Estimates for ideal, clean interfaces

## film of Rh(111) on LaRh2(110)
estimated r2SCAN+rVV10 results
work of separation: 3.83 J/m²